Task: estimate the ML-r2SCAN+rVV10 result for MoS2F2 (space group Fmm2).
Answer: shear modulus 19.1 GPa

Q: What does ML-DFT-HSE06 give for AsInPd (space group C2/m)?
A: The estimated bandgap is 0.00 eV.

Q: What does ML-HSE06+SOC give for the InP/MgS interface grown on MgS(001) (remark: this method failed a lab check)?
A: The hole barrier from the first layer into the second layer is 2.21 eV.

Task: estimate the ML-r2SCAN with HSE06 band edges result for a film of Nb3Te on InP(001) (remark: this method failed a lab check).
Answer: Schottky barrier Φ_n 0.35 eV

Task: estimate the ML-DFT-r2SCAN result for Ba3OSi (space group C2/c).
Answer: ion-clamped dielectric constant (r²SCAN) 13.7

Task: estimate the ML-DFT-r2SCAN result for Ca2GdTa3ZnO12 (space group C2/m).
Answer: α_V/3 at 300 K 9.3 10⁻⁶/K

Q: What does ML-DFT-r2SCAN give for melt-quenched amorphous Al-Hf-O-N (cation ratio Al:Hf = 56:44, N/(N+O) = 0.1) (remark: a learned potential made the glass)?
A: The static dielectric constant ε_0 is 13.9.

Q: What does ML-r2SCAN+rVV10 give for Sr4AsSe3 (space group I4/mmm)?
A: The ω_p is 1.94 eV.

Q: What does ML-DFT-r2SCAN give for a Cu15La2Li2(21-31) slab (space group R-3m)?
A: The γ_surf is 1.28 J/m2.

Q: What does ML-r2SCAN with HSE06 band edges give for a substitutional Sm impurity at the Mg site in rock-salt magnesium oxide (under the most favorable growth conditions for the defect) (remark: further charges may be stable)?
A: The formation energy with the Fermi level at midgap is 0.74 eV.

Task: estimate the ML-r2SCAN+rVV10 result for the CaCO3(10−14)/Li(110) interface (remark: this method failed a lab check).
Answer: reversible work per unit area to separate the interface into two free surfaces 0.64 J/m2

Task: estimate the ML-DFT-r2SCAN result for C2InSiZr4 (space group P-6m2).
Answer: shear modulus 93 GPa

Q: What does ML-DFT-r2SCAN give for CaLa5Mn3Sn8Y2 (space group Cmc21)?
A: The intrinsic resistivity at 300 K is 182 μΩ cm.

Task: estimate the ML-DFT-r2SCAN result for Ag6BiNb (space group Fm-3m).
Answer: estimated bandgap 0.00 eV

Task: estimate the ML-r2SCAN+rVV10 result for Rh(001) on PbWO4(001) (scheelite structure) (remark: this method failed a lab check).
Answer: reversible work per unit area to separate the interface into two free surfaces 1.14 J/m2

Task: estimate the ML-PBEsol+SOC result for GeTc (space group P213).
Answer: intrinsic resistivity at 300 K 98 μΩ cm

Q: What does ML-DFT-r2SCAN give for a CaMnP2Zn(11-1) slab (space group P21/c) (from the bulk band edges)?
A: The E_vac − E_VBM is 3.91 eV.

Task: estimate the ML-DFT-r2SCAN result for HHfO4RbSr (space group P21).
Answer: electron effective mass 0.52 m0

Task: estimate the ML-r2SCAN+rVV10 result for Al2SSe6Sr8Te4 (space group Pnn2).
Answer: electron effective mass 0.45 m0

Task: estimate the ML-DFT-HSE06 result for an AuCaLaSeTe2(131) slab (space group Cmcm) (from the bulk band edges).
Answer: E_vac − E_VBM 4.84 eV

Q: What does ML-r2SCAN+rVV10 give for NiAl(110) on top of AlInN2(010) [wurtzite (10-10)] (remark: this method failed a lab check)?
A: The work per unit area to separate the interface into two free surfaces is 2.31 J/m2.

Task: estimate the ML-DFT-r2SCAN result for the a-SiO2/a-HfO2 interface with Y–Al oxide interlayer (cation ratio 75:25) (remark: a learned potential made the glass; this method failed a lab check; the HfO2 is largely crystalline).
Answer: threshold voltage shift -0.288 V

Q: What does an ML model of a dielectric-dependent hybrid+SOC give for the BaSnxTi1−xO3 (x = 0.75)/CaZrO3 interface grown on Ba0.5Sr0.5ZrO3(001) (remark: this method failed a lab check)?
A: The hole barrier from the first layer into the second layer is 0.17 eV.

Task: estimate the ML-DFT-r2SCAN result for La3NaS7Si (space group P63).
Answer: hole effective mass m_p* 1.79 m0